Machine-learning estimates, not calculations

We ran estimated HSE06 on As on Ge's site next to interstitial Li in diamond-cubic Ge and found that its fixed-charge binding energy (q = +2) is -0.33 eV.

We ran estimated HSE06 on the first-neighbour pair formed by the S_O substitutional defect and Cu on the Hf sublattice in HfZrO4 (Pc) (an ordered alloy) and found that its pair binding energy for a Fermi level at mid-gap is 1.54 eV.

When Y_Co bound to a nearest-neighbour Co vacancy in CoSi2 (Fm-3m) (fluorite-type) is calculated with estimated r2SCAN, the migration barrier is 2.81 eV.

We ran ML-estimated HSE06 on a single C interstitial adjacent to one Cl atom in an interstitial position in theta-Al2O3 and found that its binding energy (positive if they attract) (C_i(+2) + Cl_i(+1) → C_i–Cl_i(+3)) is -0.3 eV.

We ran ML-predicted HSE06 on a complex of iodine replacing an oxygen atom and silicon in place of one gallium atom in beta-Ga2O3 and found that its neutral binding energy is -0.8 eV.

We ran surrogate HSE06 on a complex of Bi on the C sublattice and the Al-on-Si substitution at nearest-neighbour separation in 4H-SiC and found that its binding energy when E_F lies at the valence band's top is 1.38 eV.

When a nearest-neighbor pair of tin at a hafnium site and lutetium replacing a hafnium atom in HfO2 (Pca21) is calculated with ML-HSE06 (remark: shallow levels aren't counted), the position of the +1/0 level above the VBM is 0.49 eV.

When Ba_Ga + V_Ga complex, q = -4 in GaAs (F-43m) (zinc-blende) is calculated with estimated r2SCAN, the energy barrier for diffusion (excluding formation) is 2.49 eV.

When an extra, interstitial Ni atom beside a vacancy on the N site in hexagonal BN is calculated with surrogate HSE06 (remark: shallow levels aren't counted), the E(+2/+1) − E_VBM is 0.41 eV.

When the first-neighbour pair formed by the Cu_Si substitutional defect and a single Sr atom replacing Si in zircon-type ZrSiO4 is calculated with ML-estimated HSE06 (remark: shallow levels aren't counted), the CBM-referenced depth of ε(-1/-2) is 4.07 eV.

We ran ML-estimated r2SCAN on interstitial Ge atoms with charge 0 in GaP (zinc-blende) and found that its migration enthalpy is 0.69 eV.

When a single Mn atom replacing Si as a nearest neighbour of substitutional Lu on the Si site in β-Si3N4 is calculated with ML-estimated HSE06 (remark: shallow levels aren't counted), the ε(-2/-3) − E_V is 3.96 eV.

When interstitial Cu next to interstitial vanadium (V, which isn't a vacancy) in diamond cubic Si (Fd-3m) is calculated with estimated HSE06, the E_b (positive if bound) for (Cuᵢ-vanadiumᵢ)⁺ formed from Cuᵢ⁺ + vanadiumᵢ⁰ is 0.59 eV.

We ran surrogate HSE06 on the first-neighbour pair formed by Zr occupying one Ge site and a single Na interstitial in rutile GeO2 and found that its binding energy (positive if they attract) (Zr_Ge(0) + Na_i(+1) → Zr_Ge–Na_i(+1)) is 0.11 eV.

We ran estimated HSE06 on a nearest-neighbor pair of substitutional Hf on the Si sublattice and Ga in place of one O atom in alpha-quartz SiO2 and found that its charge-conserving binding energy for Ga_O(+1) + Hf_Si(0) → Ga_O–Hf_Si(+1) is 1.03 eV.

We ran ML-r2SCAN on Al interstitial carrying total charge +1 in ZrO2 (P21/c) (monoclinic) and found that its hopping barrier for long-range diffusion is 2.55 eV.